Surrogate-model predictions

[ML-predicted HSE06] 2H-WSe2 (P63/mmc), As on Se's site next to Sn on W's site (remark: shallow levels aren't counted): transition level above valence band (-2/-3) = 1.28 eV
[estimated HSE06] 4H-silicon carbide, phosphorus-vacancy pair (PSi–VC) (remark: shallow levels aren't counted): transition level above valence band (0/-1) = 2.29 eV
[ML-estimated HSE06] HfZrO4 (Pc), Li on Zr's site next to interstitial H, an ordered alloy (remark: shallow levels aren't counted): transition level above valence band (+2/+1) = 0.47 eV
[surrogate HSE06] quartz (silica) (P3₂21), cadmium-oxygen pair (Cd(Si)–Oᵢ) (remark: shallow levels aren't counted): transition level above valence band (0/-1) = 2.02 eV
[ML-predicted HSE06] monoclinic ZrO2 (P21/c), La on Zr's site next to Re on Zr's site (remark: shallow levels aren't counted): transition level above valence band (+1/0) = 2.98 eV
[ML-predicted HSE06] cubic Sc2O3 (Ia-3), Fe on Sc's site next to La on Sc's site (remark: shallow levels aren't counted): transition level above valence band (+2/+1) = 0.49 eV
[surrogate HSE06] cubic yttrium oxide, arsenic-cadmium pair (AsY–CdY) (remark: shallow levels aren't counted): transition level above valence band (-1/-3) = 4.41 eV
[estimated HSE06] 2H-aluminum nitride, carbon-chlorine pair (C(N)–Clᵢ) (remark: shallow levels aren't counted): transition level above valence band (+1/0) = 1.18 eV
[surrogate HSE06] alpha-alumina (R3̄c), beryllium-silicon pair (BeAl–SiO) (remark: shallow levels aren't counted): transition level above valence band (+5/+3) = 1.92 eV
[ML-predicted HSE06] 2H-molybdenum disulfide (P6₃/mmc), magnesium-tungsten pair (MgMo–WMo) (remark: shallow levels aren't counted): transition level above valence band (-2/-3) = 1.01 eV
[ML-predicted HSE06] HfSiO4 (I41/amd), Ti on Hf's site next to interstitial Mn (remark: shallow levels aren't counted): transition level above valence band (+4/+3) = 0.87 eV
[ML-estimated HSE06] Si₂N₂O (disilicon dinitride oxide) (Cmc2₁), cadmium-scandium pair (CdSi–ScSi) (remark: shallow levels aren't counted): transition level above valence band (-1/-2) = 2.05 eV
[estimated HSE06] CuAu-I ordered In₀.₅Ga₀.₅As, strontium-indium pair (Sr(Ga)–Inᵢ), chemically ordered alloy (remark: shallow levels aren't counted): transition level above valence band (+2/0) = 0.57 eV
[ML-HSE06] wurtzite zinc oxide (P6₃mc), tin-cobalt pair (Sn(Zn)–Coᵢ) (remark: shallow levels aren't counted): transition level above valence band (+3/+1) = 1.79 eV
[ML-HSE06] rutile (titanium dioxide), rhenium-nitrogen pair (Re(Ti)–Nᵢ) (remark: shallow levels aren't counted): transition level above valence band (+5/+4) = 1.13 eV
[surrogate HSE06] zinc blende indium phosphide, arsenic-carbon pair (AsIn–CP) (remark: shallow levels aren't counted): transition level above valence band (0/-1) = 1.21 eV